Surrogate-model predictions

Fd-3m LaRh2(111) on P21/c Pt5Se4(001); surrogate r²SCAN+rVV10; work of separation per unit area: 2.29 J/m2
P4_2/mnm Ti2N (110) covered by P6_3/mmc Pt2B (10-10); surrogate r²SCAN+rVV10; work of separation per unit area: 5.4 J/m2
Fm-3m Na2Se (111) covered by Fm-3m Rh (111); surrogate r²SCAN+rVV10 (remark: this method failed a lab check: work of separation); work of separation per unit area: 0.84 J/m2
Fm-3m RbCl (100) covered by Pm-3m HfIr3 (111); surrogate r²SCAN+rVV10 (remark: this method failed a lab check: work of separation); work of separation per unit area: 0.59 J/m2
Ama2 Sr2SnS4 (010) covered by P6_3/mmc Hf (10-11); surrogate r²SCAN+rVV10 (remark: this method failed a lab check: work of separation); work of separation per unit area: 2.45 J/m2
I4/mmm Bi2O2Se (101) covered by Cmcm TiSi2 (010); surrogate r²SCAN+rVV10 (remark: this method failed a lab check: work of separation); work of separation per unit area: 1.86 J/m2
P-62m Pt2Ge(10-10) on P6222 NbSi2(10-10); surrogate r²SCAN+rVV10; work of separation per unit area: 3.79 J/m2
F-43m ScPdSb (110) covered by F-43m CdTe (100); surrogate r²SCAN+rVV10; work of separation per unit area: 1.23 J/m2